Estimates for ideal, clean interfaces

P4/mmm BaNb7O9(001) on Pm-3m ScAl3(111) | ML-estimated r2SCAN+rVV10 | work of separation: 1.27 J/m²
Ge (100) [Fd-3m]/BeTe (100) [F-43m] junction | ML-estimated r2SCAN+rVV10 | work of separation: 1.04 J/m²
P4/mbm V3B2(100) on Pm-3m BaZrO3(100) | ML-estimated r2SCAN+rVV10 (remark: this method failed a lab check: work of separation) | work of separation: 2.66 J/m²
LaRu2 (110) [Fd-3m]/YIr2 (110) [Fd-3m] junction | ML-estimated r2SCAN+rVV10 | work of separation: 4.41 J/m²